Crystal  Space group  Functional  Interband ε2 (1.5 eV)
RuO  R3m  ML-r2SCAN  23.5
rhombohedral RhZn₄Au₃  R3̄, No. 148  ML-r2SCAN  21.0
Ba3Au2As7  Cmmm  ML-r2SCAN+rVV10  14.3
Rh4Ir7Ga6  Im-3m  ML-r2SCAN  30.7
La6N3Cl5  C2/m  ML-r2SCAN  4.47
orthorhombic NiPdTi  Pnma, No. 62  ML-r2SCAN  26.2
orthorhombic Al₅Rh₆Zr  Cmmm, No. 65  ML-r2SCAN  18.5
tetragonal La₂BZn₄Au₃  P4̄m2, No. 115  ML-r2SCAN  20.7
tetragonal NiSrB  P4/nmm, No. 129  ML-r2SCAN+rVV10  11.9
orthorhombic InNi₅Lu₁₂  Immm, No. 71  ML-r2SCAN  25.8
monoclinic Au₄Ag₃Pt₂  C2/m, No. 12  ML-r2SCAN  18.2
tetragonal SnAu₄Ag₄  I4/mmm, No. 139  ML-r2SCAN  15.4
monoclinic In₃Ni₂Sr₂  C2/m, No. 12  ML-r2SCAN  18.2
hexagonal Ru₂SnSe₄  P6₃/mmc, No. 194  ML-r2SCAN+rVV10  13.7
orthorhombic Mn₅Si₃S  Cmcm, No. 63  ML-r2SCAN  22.3
cubic W₂Ru₃ReMg₃Tm₃  P4̄3n, No. 218  ML-r2SCAN  32.8